A fitted model's guesses for possibly hypothetical materials.

CaCIn (No. 65) was studied in ML-r²SCAN, where its total magnetic moment per atom equals 0.000 μB/atom. Na7Cu14Po2Te8Se7 (No. 71) was studied in ML-r²SCAN, where its real part of the dielectric constant at a wavelength of 633 nm equals 5.0.